Approximate values from a learned model for materials that may not exist (not simulated directly):

Calculations on Pt<sub>4</sub>HfSi (P4/mmm) with ML-r2SCAN meta-GGA yield a G of 81 GPa.
With ML-r2SCAN meta-GGA, we obtain for LaFeZn (P-62m) a G of 21 GPa.
Calculations on Zr<sub>8</sub>V<sub>8</sub>SiC<sub>4</sub> (C2/m) with ML-r2SCAN meta-GGA yield a G of 74 GPa.
Calculations on Rh<sub>7</sub>Pd<sub>9</sub> (I4/mmm) with ML-r2SCAN meta-GGA yield a G of 87 GPa.
With ML-r2SCAN meta-GGA, we obtain for Sc<sub>2</sub>Ga<sub>3</sub>Si<sub>2</sub> (C2/m) a G of 64 GPa.
Calculations on stannite Ag<sub>2</sub>ZnSiS<sub>4</sub> with ML-r2SCAN meta-GGA yield a G of 21 GPa.
With ML-r2SCAN meta-GGA, we obtain for La<sub>2</sub>Pd<sub>6</sub>Ga (Pmmm) a G of 34 GPa.
Calculations on NiAu2As2 (P2/m) with ML-r²SCAN+rVV10 yield a G of 25 GPa.